Estimates from a network trained on simulations for known or invented materials

Pd4Ni3Zn6Ta2La (space group R3m, No. 160) / ML-r²SCAN / unscreened plasma frequency: 3.0 eV
LaZnMn4S8 (space group Cmcm) / ML-r²SCAN / unscreened plasma frequency: 1.5 eV
CrNiPt2 (space group P4/mmm) / ML-r²SCAN / unscreened plasma frequency: 5.5 eV
Sn4PtRh3 (space group Pm, No. 6) / ML-r²SCAN / unscreened plasma frequency: 4.6 eV
Au5Mg6Ge (space group Cmmm, No. 65) / ML-r²SCAN / unscreened plasma frequency: 6.9 eV
Pt6Pd2Ga2Zn9NbBa4 (space group R3m, No. 160) / ML-r²SCAN / unscreened plasma frequency: 2.9 eV
Ru3TiP2 (space group Pmc21, No. 26) / ML-r²SCAN / unscreened plasma frequency: 1.4 eV
IrPt2Au (space group P4/mmm) / ML-r2SCAN, from the Fermi surface / mean plasma frequency: 6.0 eV
GaCr4Fe (space group F-43m, No. 216) / ML-r²SCAN / unscreened plasma frequency: 3.4 eV
Ga2AlNi3 (space group P6/mmm, No. 191) / ML-r²SCAN / r2SCAN plasma frequency: 5.4 eV
RuCaO3 (space group Pm-3m, No. 221) / ML-r²SCAN / unscreened plasma frequency: 3.7 eV
CaIrGeSn2 (space group I4mm, No. 107) / ML-r²SCAN / unscreened plasma frequency: 4.0 eV
PtMgLa (space group Pnma, No. 62) / ML-r²SCAN / unscreened plasma frequency: 3.3 eV
Zn4Ba4N (space group I4/mmm, No. 139) / ML-r²SCAN / unscreened plasma frequency: 2.6 eV
ZnAu6Mg8 (space group R-3, No. 148) / ML-r²SCAN / unscreened plasma frequency: 5.5 eV
Zr2Sr3Ba2O (space group P1, No. 1) / ML-r²SCAN / unscreened plasma frequency: 1.3 eV